Machine-learning estimates, not calculations

We ran ML-r2SCAN+rVV10 on orthorhombic Rb₂Se₃(010) covered by monoclinic Al₂O₃(100) and found that its work of separation is 0.4 J/m².